Surrogate-model predictions for known or invented materials.

crystal	space group	case	functional	remark	result
NaTiO5Sb	P2_1/c	-	ML-HSE06	-	estimated energy gap 4.4 eV
C3H11MnNS8As2	P-1	-	ML-r2SCAN+U+rVV10	-	electron effective mass m* 2.5 m₀
AlGaN2(0001) contacted by VNi3	-	-	ML-r²SCAN	-	areal energy density of the interface 2.0 J m-2
monolayer antimonene on Re(0001)	-	-	ML-r2SCAN+rVV10	-	unrelaxed W_sep 1.6 J m-2
TiW on amorphous ZrO2	-	-	ML-r²SCAN	a learned potential made the glass; this method failed a lab check	effective work function (EWF) 3.8 eV
ordered Hf0.75Zr0.25O2	P-1	B_{i}, at the chemical potential limit most favorable to the defect	ML-r2SCAN with HSE06 band edges	further charges may be stable	E_form (EF at midgap) 0.2 eV
TiMg3SrN4	I4_1/a	Cr_{Mg}	ML-r2SCAN with HSE06 band edges	further charges may be stable	charge-state transition level (0/1-) referenced to the VBM 3.0 eV
nickel disilicide (110) [Fm-3m] contact on Te4O9(0001) [R-3]	-	-	ML-r2SCAN+rVV10 with HSE06 band edges	this method failed a lab check	Schottky barrier Φn 0.5 eV
C2/m Ni3Sn4(001) on Pm-3m LaAlO3(100)	-	-	ML-r2SCAN+rVV10	this method failed a lab check	work of separation W_sep 1.3 J m-2
NaTaO3 (sodium tantalum oxide)	R-3	(0001) face, from the bulk band edges	ML-r²SCAN	-	E_vac − E_VBM 5.5 eV
Rh(Cu) alloy at 500 K	-	-	ML-r²SCAN	-	segregation free energy at grain boundaries (ΔF_seg) -0.2 eV
sodalite-type Mg4P6N12S	-	C_{N}, at the chemical potential limit most favorable to the defect	ML-r2SCAN with HSE06 band edges	further charges may be stable	E_form (EF at midgap) 1.9 eV
Al2Co3W	P4/mmm	-	ML-r²SCAN	-	enthalpy of formation -0.3 eV/atom
non-crystalline S54Se16Si14Te16	-	-	an ML model of a learned potential	-	density ρ 3.0 g/cc
Ta2H3 (111) surface	Pn-3m	-	ML-r²SCAN	-	γ_surf 1.1 J m-2
MnCu2Te2	P2/c	-	ML-r2SCAN+rVV10	-	shear modulus 22 GPa
BaMgO2	Cmcm	Cl on O's site	ML-HSE06	further charges may be stable	charge-state transition level (1+/0) referenced to the VBM 4.7 eV
amorphous Bi21Mg34Se29S16	-	-	ML-r2SCAN+rVV10	a learned potential made the glass	density ρ 4.8 g/cc
GaMnCrNb	F-43m	-	ML-r²SCAN	-	plasma energy 0.7 eV
CaBa2O3 (01-12) surface	P-3m1	-	ML-r2SCAN+rVV10	-	E_vac − E_VBM 3.4 eV
Ni2Cu3Cd8Al6 (100) surface	P4/nmm	-	ML-r²SCAN	-	electron work function 4.2 eV
Mg2Se3 (101) surface	Pnma	from the bulk band edges	ML-HSE06	-	E_vac − E_VBM 6.0 eV
bilayer of Ta2AgF12	-	-	ML-r2SCAN+rVV10	this method failed a lab check	ideal work of separation 0.26 J m-2
MnNb5N4	C2/m	(11-2) surface	an ML model of the study of adsorption in HSE06+D4 (starting from r2SCAN's structures)	-	energy change on hydrogen adsorption using the HSE06 hybrid functional with Grimme's D4 dispersion -1.1 eV